Neural-network predictions for possibly hypothetical materials (not first-principles results)

Within an ML model of the study of a defect (r2SCAN, against HSE06's band edges), a Pb<sub>Bi</sub> center in monoclinic Bi14 O24 S1 (Cm) (remark: further charges may be stable) is found to have an E<sub>f</sub>(defect) at E<sub>F</sub> = (E<sub>V</sub> + E<sub>C</sub>)/2 for the most favorable chemical potentials of 0.1 eV. A N<sub>Se</sub> center in orthorhombic Ge1 Se4 Sr2 (Ama2) (growth conditions giving the lowest defect formation energy) was studied in ML-r2SCAN+rVV10 with HSE06 band edges (remark: further charges may be stable), where its formation energy (E<sub>F</sub> = E<sub>g</sub>/2) equals 2.8 eV. La on Ca's site in SrCa2P2 (P-3m1) (in the growth that favours it most) was studied in ML-r2SCAN+rVV10 with HSE06 band edges (remark: further charges may be stable), where its formation energy (E<sub>F</sub> = E<sub>g</sub>/2) equals 0.1 eV. A N<sub>S</sub> center in monoclinic indium(III) sulfide (Cc) (growth conditions giving the lowest defect formation energy) was studied in ML-r2SCAN+rVV10 with HSE06 band edges (remark: further charges may be stable), where its formation energy (E<sub>F</sub> = E<sub>g</sub>/2) equals 2.7 eV. A Va<sub>O</sub> center in βII-lithium orthovanadate (growth conditions giving the lowest defect formation energy) was studied in ML-r2SCAN with HSE06 band edges (remark: further charges may be stable), where its formation energy (E<sub>F</sub> = E<sub>g</sub>/2) equals 1.1 eV. Within ML-r2SCAN+rVV10 with HSE06 band edges, interstitial H in CaSe (Fm-3m) (in the growth that favours it most) (remark: further charges may be stable) is found to have a formation energy (E<sub>F</sub> = E<sub>g</sub>/2) of 2.2 eV. A Na<sub>Ta</sub> center in monoclinic sodium orthotantalate (C2/c) (growth conditions giving the lowest defect formation energy) was studied in ML-r2SCAN with HSE06 band edges (remark: further charges may be stable), where its formation energy (E<sub>F</sub> = E<sub>g</sub>/2) equals 1.7 eV. Within an ML model of the study of a defect (r2SCAN, against HSE06's band edges), Mg on In's site in AgInS2 (Pna21) (remark: further charges may be stable) is found to have an E<sub>f</sub>(defect) at E<sub>F</sub> = (E<sub>V</sub> + E<sub>C</sub>)/2 for the most favorable chemical potentials of 0.5 eV. Nd on Ba's site in BaGeO3 (P212121) (in the growth that favours it most) was studied in ML-r2SCAN with HSE06 band edges (remark: further charges may be stable), where its formation energy (E<sub>F</sub> = E<sub>g</sub>/2) equals -0.4 eV. Mg on Y's site in YRh3O6 (P212121) was studied in an ML model of the study of a defect (r2SCAN, against HSE06's band edges, with one trapped carrier's self-interaction removed) (remark: further charges may be stable), where its E<sub>f</sub>(defect) at E<sub>F</sub> = (E<sub>V</sub> + E<sub>C</sub>)/2 for the most favorable chemical potentials equals 0.3 eV. Within ML-r2SCAN with HSE06 band edges, a La<sub>Ba</sub> center in monoclinic Ba1 N10 Si7 (Pc) (growth conditions giving the lowest defect formation energy) (remark: further charges may be stable) is found to have a formation energy (E<sub>F</sub> = E<sub>g</sub>/2) of 0.6 eV. A Tl<sub>Zn</sub> center in hexagonal zinc sulphide (P6<sub>3</sub>mc) (growth conditions giving the lowest defect formation energy) was studied in ML-r2SCAN with HSE06 band edges (remark: further charges may be stable), where its formation energy (E<sub>F</sub> = E<sub>g</sub>/2) equals 1.1 eV. A Nb<sub>Ga</sub> center in hexagonal gallium phosphide (P6<sub>3</sub>mc) (growth conditions giving the lowest defect formation energy) was studied in ML-r2SCAN with HSE06 band edges (remark: further charges may be stable), where its formation energy (E<sub>F</sub> = E<sub>g</sub>/2) equals 2.8 eV. A H<sub>i</sub> center in rhombohedral P2 Se1 Te2 (R-3m) was studied in an ML model of the study of a defect (r2SCAN+rVV10, against HSE06's band edges) (remark: further charges may be stable), where its E<sub>f</sub>(defect) at E<sub>F</sub> = (E<sub>V</sub> + E<sub>C</sub>)/2 for the most favorable chemical potentials equals 1.3 eV. A Sn<sub>Ga</sub> center in trigonal Ga1 In1 K2 Sn4 (P3m1) (growth conditions giving the lowest defect formation energy) was studied in ML-r2SCAN with HSE06 band edges (remark: further charges may be stable), where its formation energy (E<sub>F</sub> = E<sub>g</sub>/2) equals 0.2 eV. Ag vacancy in Ag2AlBSe4 (I-4) (in the growth that favours it most) was studied in ML-r2SCAN with HSE06 band edges (remark: further charges may be stable), where its formation energy (E<sub>F</sub> = E<sub>g</sub>/2) equals -0.3 eV. A Se<sub>S</sub> center in orthorhombic Cd4 S1 Se3 (Pmn2<sub>1</sub>) (growth conditions giving the lowest defect formation energy) was studied in ML-r2SCAN+rVV10 with HSE06 band edges (remark: further charges may be stable), where its formation energy (E<sub>F</sub> = E<sub>g</sub>/2) equals -0.1 eV. Within ML-r2SCAN with HSE06 band edges, a Ho<sub>Mg</sub> center in triclinic H1 Mg2 Na1 O9 Si3 (P-1) (growth conditions giving the lowest defect formation energy) (remark: further charges may be stable) is found to have a formation energy (E<sub>F</sub> = E<sub>g</sub>/2) of 1.5 eV. A Pd<sub>i</sub> center in orthorhombic Ba1 Pd1 Se2 (Cmcm) (growth conditions giving the lowest defect formation energy) was studied in ML-r2SCAN+rVV10 with HSE06 band edges (remark: further charges may be stable), where its formation energy (E<sub>F</sub> = E<sub>g</sub>/2) equals 0.7 eV. Within ML-r2SCAN+rVV10 with HSE06 band edges, a Va<sub>Se</sub> center in monoclinic Al2 Se6 Zn3 (C2) (growth conditions giving the lowest defect formation energy) (remark: further charges may be stable) is found to have a formation energy (E<sub>F</sub> = E<sub>g</sub>/2) of 2.1 eV. A Va<sub>Ca</sub> center in tetragonal Ca1 Ge1 Mg3 N4 (I4<sub>1</sub>/a) (growth conditions giving the lowest defect formation energy) was studied in ML-r2SCAN with HSE06 band edges (remark: further charges may be stable), where its formation energy (E<sub>F</sub> = E<sub>g</sub>/2) equals 3.0 eV. A H<sub>i</sub> center in rhombohedral magnesium zirconate (R3c) was studied in an ML model of the study of a defect (r2SCAN, against HSE06's band edges) (remark: further charges may be stable), where its E<sub>f</sub>(defect) at E<sub>F</sub> = (E<sub>V</sub> + E<sub>C</sub>)/2 for the most favorable chemical potentials equals 0.9 eV. As on O's site in Ga2O3 (C2/m) was studied in an ML model of the study of a defect (r2SCAN, against HSE06's band edges, with one trapped carrier's self-interaction removed) (remark: further charges may be stable), where its E<sub>f</sub>(defect) at E<sub>F</sub> = (E<sub>V</sub> + E<sub>C</sub>)/2 for the most favorable chemical potentials equals 3.0 eV. Within an ML model of the study of a defect (r2SCAN+rVV10, against HSE06's band edges, with one trapped carrier's self-interaction removed), Ni on Sc's site in Ba3ScBi3 (Cmce) (remark: further charges may be stable) is found to have an E<sub>f</sub>(defect) at E<sub>F</sub> = (E<sub>V</sub> + E<sub>C</sub>)/2 for the most favorable chemical potentials of 1.8 eV.